These calculated values have been blurred a little, so none is exact.

Our approximate r2SCAN estimate of the ΔE<sub>seg</sub> (deepest site) for As in Al at 400 K is -0.7 eV.
The approximate r2SCAN functional places the ΔE<sub>seg</sub> (deepest site) for Te-doped Pt at 450 K at -1.5 eV.
[approximate r2SCAN] The ΔE<sub>seg</sub> (deepest site) for Re-doped Rh at 500 K is about -0.38 eV.
For O-doped Pd at 750 K, the ΔE<sub>seg</sub> (deepest site) expected from approximate r2SCAN is -0.76 eV.
For Si-doped Co at 700 K, the ΔE<sub>seg</sub> (deepest site) expected from approximate r2SCAN is -0.8 eV.
For Sn-doped Au at 500 K, the ΔE<sub>seg</sub> (deepest site) at the approximate r2SCAN level of theory is -0.45 eV.
Using approximate r2SCAN, we find that the ΔE<sub>seg</sub> (deepest site) for Mg-doped Au at 900 K is about -0.05 eV.
In this work, the ΔE<sub>seg</sub> (deepest site) for Mn-doped Al at 900 K at the approximate r2SCAN level is -0.29 eV.
Property: ΔE<sub>seg</sub> (deepest site); system: K solute in hcp Co at 800 K; approximate r2SCAN value: -1.7 eV.
The value we adopt for the approximate r2SCAN ΔE<sub>seg</sub> (deepest site) of Ag in Ti at 750 K is about -0.5 eV.
If approximate r2SCAN is used for Al-doped W at 400 K, the resulting ΔE<sub>seg</sub> (deepest site) is about -0.8 eV.
For Mg-doped Mo at 450 K, the ΔE<sub>seg</sub> (deepest site) expected from approximate r2SCAN is -0.7 eV.
The approximate r2SCAN result for the ΔE<sub>seg</sub> (deepest site) of Ir-doped Au at 700 K is -0.1 eV.
